Read every value below as a machine-learned estimate of what the stated method would give, not as a calculation or measurement. Some random noise has been added.

The value we adopt for the ML-predicted HSE06 hybrid DFT attachment energy (one extra neutral interstitial joining a neutral cluster, positive if bound) of one vanadium atom in an interstitial position attached to a cluster of four Bi substituted next to a vacancy in diamond cubic Si (Fd-3m) is about 0.68 eV.
For yttrium(0001) in contact with tantalum hemicarbide (01-11) (anti-CdI2 type) across an interface containing Cl at 5.7 atoms per nm² (remark: this method has passed no lab check, and failed one on pairs that react), the work of separation (relaxed separated slabs minus the joined interface, per unit area, with the impurity on its preferred side) at the ML-predicted r2SCAN+rVV10 level of theory is 1.4 J m⁻².
Using ML-predicted HSE06 hybrid DFT, we find that the pair binding energy for neutral defects (isolated defects minus complex) for a vanadium dopant on an In site neighboring a Se dopant on a P site in ZB InP is 0.4 eV.
In ML-predicted HSE06 hybrid DFT, the capture energy (drop in energy on adding one neutral interstitial to the neutral cluster) associated with a single Nb interstitial added to a complex of one vacancy and four Zn on adjoining lattice sites in silicon is 2.0 eV.
Note on a pair of adjacent defects in 1L-MoSe₂ comprising one N atom adsorbed on the sheet and S occupying one Se site: neutral complex binding energy with ML-predicted HSE06 hybrid DFT is -0.3 eV.
According to ML-predicted r2SCAN meta-GGA, the relaxed work of separation (cost per unit area of detaching the film, with the impurity on the more favourable face) for an interface holding an amount of S equivalent to 1.08 ML between tin(100) and cobalt disilicide (111) (fluorite type) (remark: not checked against measurements) equals 0.44 J m⁻².
Result for a layer of chromium(110) on a substrate of tantalum pentoxide (111) (B-type pentoxide type) with F at a coverage of 0.62 ML sandwiched between them (remark: not checked against measurements), ML-predicted r2SCAN meta-GGA level, film-substrate work of separation (including relaxation, with the impurity remaining on the surface where it is more stable): 0.2 J m⁻².
With ML-predicted r2SCAN+rVV10, the relaxed film-substrate work of separation for yttrium(0001) on Ta-terminated ditantalum boride (001) (CuAl2 type) with a sheet density of 1.2e15 Mn atoms per cm² trapped beneath the film (remark: this method has passed no lab check, and failed one on pairs that react) is 4.0 J m⁻².
ML-predicted HSE06 hybrid DFT puts the binding energy for neutral defects (> 0 is attractive) for a Cr interstitial neighboring Bi substituting for Ge in zinc-blende GeSi (an ordered alloy) at 0.3 eV.
The binding energy (positive if they attract) (between neutral defects) obtained with ML-predicted HSE06 hybrid DFT for substitutional Br complexed with an interstitial Ta atom (Br_Ge–Ta_i) in diamond-cubic germanium (Fd-3m) is 2.3 eV.
The binding energy of the complex (neutral defects, positive means attraction) that ML-predicted HSE06 hybrid DFT assigns to the complex formed by interstitial iron and interstitial vanadium in wurtzite aluminum nitride is 1.29 eV.
In this work, the binding energy of the complex for neutral pair from neutral constituents (positive if bound) for Sn on Si's site next to interstitial Zn in zinc-blende SiGe (F-43m, an ordered alloy) at the ML-predicted HSE06 hybrid DFT level is 0.54 eV.
What does ML-predicted r2SCAN meta-GGA give for the segregation energy (minimum dopant energy over interface sites minus its energy within the semiconductor) of one Cu atom in an interstitial position at the silicon(001) face beneath a layer of a-Zr₀.₆Tm₀.₄O₁.₅₄N₀.₁₇ (remark: an idealized interface; a learned potential made the glass)? -2.20 eV.
The ML-predicted r2SCAN meta-GGA value of the segregation energy (dopant energy at the best interface site minus that inside the semiconductor) for an extra Ta atom between lattice sites at the junction of Mo₃Ga and silicon(001) (remark: an idealized interface) is -3.5 eV.
For the best-site segregation energy for an interstitial H atom at the boundary between silicon(001) and a film of AuCu₃ (relaxed from COD 9013496) (remark: an idealized interface), the ML-predicted r2SCAN meta-GGA value is -0.5 eV.
Applied to 1L-MoTe₂ containing an adsorbed Li atom and substitutional In on the Te site as nearest neighbours (remark: all defects neutral), ML-predicted HSE06 hybrid DFT gives the defect-defect binding energy as about 1.3 eV.
